Estimates for ideal, clean interfaces

## hexagonal MoTe$_{2}$(0001)/Ba$_{2}$ZrO$_{4}$(001)
ML-predicted r2SCAN+rVV10 results
separation work: 0.37 J/m^2

## Zr$_{5}$Te$_{4}$(100)/ZrSiS(001)
ML-predicted r2SCAN+rVV10 results
separation work: 0.42 J/m^2

## RbTbS$_{2}$(10-14)/SnSe(010) [Cmcm]
ML-predicted r2SCAN+rVV10 results
separation work: 0.53 J/m^2

## FeCo(110)/Al(100)
ML-predicted r2SCAN+rVV10 results
separation work: 4.07 J/m^2

## Rh(111)/PdCoO$_{2}$(01-15)
ML-predicted r2SCAN+rVV10 results
separation work: 3 J/m^2

## trigonal Si$_{3}$N$_{4}$(10-10)/LiO(11-20)
ML-predicted r2SCAN+rVV10 results
separation work: 3.28 J/m^2

## MoC(10-10)/wurtzite CuI(11-20)
ML-predicted r2SCAN+rVV10 results
remark: this method failed a lab check: work of separation
separation work: 1.23 J/m^2

## Rh(001) on BeAl2O4(101) (olivine structure)
ML-predicted r2SCAN+rVV10 results
remark: this method failed a lab check: a work of adhesion's change between two substrates
ideal work of separation (W$_{sep}$): 1.91 J/m^2